Estimates, from a fitted model

For each compound: ML-estimated linear thermal expansion coefficient [10⁻⁶/K]; ML-estimated thermal conductivity [W/(m K)]; ML-estimated bulk modulus K [gigapascals]; ML-estimated average atomic volume [Å³]
Nd2SeO6 10.7 3.05 130 13.66
Tl1.977Ba0.0003Ca0.0277Si0.995O5 7.7 2.85 110 13.09
Mn2Sb0.9Bi0.1 27.2 3.71 55 18.26
CsY(WO4)2 9.9 2.52 100 14.11
Nb$_{0.33}$Ti$_{0.67}$ 8.4 13.8 120 17.62
(NH4)2TiOCl4 26.0 1.30 16 12.75
ZrGaCl$_6$ 26.4 1.24 10 27.9
O$_8$RbW$_2$Y 10.2 2.81 110 13.50